Machine-learning estimates for known or invented materials (not first-principles results).

ML-r2SCAN predicts that tetragonal BaPd₂InGa in P4/nmm has a ρλ along the most favorable axis of 12.0 ×10⁻¹⁶ Ω m².